Machine-learning estimates, not calculations

{"compound": "orthorhombic Mo2C (010)/trigonal Ti3O (10-10)", "method": "estimated r²SCAN+rVV10", "ideal work of separation [J m-2]": 5.9}